ML-r²SCAN gives Ba7AmBr2F14 [P2_1, No. 4] an elastic constant (C13) of 32 GPa.